Predictions of a model fitted to DFT for known or invented materials:

Au (001) on orthorhombic perovskite-structured LaInO₃ (010) by ML-r²SCAN+rVV10 with HSE06 band edges -> barrier height Φ_Bn 2.59 eV
Ca (111) on fluorite-structured SrF₂ (110) by ML-r²SCAN+rVV10 with HSE06 band edges -> barrier height Φ_Bn 1.44 eV